In place of calculations or measurements, all entries below give a machine-learned model's estimate of what the named method would yield. Some random noise has been added.

Result for substitutional Al sitting between the ZrSi2 film and the SiGe(001) surface (remark: an idealized interface), surrogate r2SCAN level, best-site segregation energy: about -0.63 eV.
Question: For an interstitial Hf atom at the buried interface of amorphous PrYO3-covered Ge(001) (remark: an idealized interface; a learned potential made the glass), what is the segregation energy (dopant energy at the best interface site minus that inside the semiconductor) in surrogate r2SCAN? Answer: -4.3 eV.
The table lists the surrogate r2SCAN relaxed separation energy per unit area for the CuZn(110)/MgO(110) (rock salt structure) junction incorporating Cl impurities at 2.7e14 cm⁻² (remark: not checked against measurements) as about 0.9 J/m2.
As for the first-neighbour pair formed by an interstitial Cr atom and a substitutional Cl atom in Ge (Fd-3m) (remark: all defects neutral), the defect-defect binding energy with surrogate HSE06 comes out at 1.91 eV.
The surrogate r2SCAN+rVV10 value of the relaxed separation work (lower of the values for leaving the impurity on the film or on the substrate) for MnP-type NiGe(111) covered first with N at a dose of 1.1e15 cm^-2 and then with Cu(111) (remark: this method has passed no lab check, and failed one on pairs that react) is about 1.24 J/m².
In this work, the bulk-to-interface segregation energy for Ni at an interstitial site at the IrSn/Si(001) interface (remark: an idealized interface) at the surrogate r2SCAN level is -1.0 eV.
For interstitial H where Y5Ge3 meets Si(001) (remark: an idealized interface), the surrogate r2SCAN dopant segregation energy (best interface site relative to the semiconductor interior, negative if the interface is preferred) is -1.0 eV.
In this work, the defect-pair binding energy for the first-neighbour pair formed by a vacancy on the O sublattice and N at a site normally held by O in Cu2O (Pn-3m) (remark: all defects neutral) at the surrogate HSE06 level is about 0.6 eV.
Here the interfacial dopant segregation energy for S at an interstitial site located at the Si(110)/Ni2Ga3 (relaxed from COD 7221118) boundary (remark: an idealized interface) is given by surrogate r2SCAN as -1.9 eV.
Question: For Pt occupying one Sn site as a nearest neighbour of a vacant O site in rutile SnO2, what is the pairing energy (isolated neutral defects minus neutral pair, positive if bound) in surrogate HSE06? Answer: 1.8 eV.
The surrogate r2SCAN+rVV10 data give the relaxed work of adhesion for Mo-ended Mo3Si(001) (A15 structure) coated with CoAl(110), with 4.9 Mn atoms per square nanometre at the boundary (remark: this method has passed no lab check, and failed one on pairs that react) as 4.13 J/m2.
